# Properties predicted by machine learning for known or invented materials (not simulated directly)

- Fm-3m Cu(100) on R-3m HgIn(10-14): ML-r2SCAN+rVV10 (remark: this method failed a lab check) ideal work of separation (W_sep) 2.09 J m⁻²
- I4/mmm VNi3(001) on P42/nmc HfO2(001), fit 2: ML-r2SCAN+rVV10 (remark: this method failed a lab check) ideal work of separation (W_sep) 2.49 J m⁻²
- K₂O(111)/Ga₂Te₅(100): ML-r2SCAN+rVV10 (remark: this method failed a lab check) ideal work of separation (W_sep) 0.39 J m⁻²
- Fm-3m Ar(100) on Fd-3m C(111), fit 4: ML-r2SCAN+rVV10 (remark: this method failed a lab check) ideal work of separation (W_sep) 0.21 J m⁻²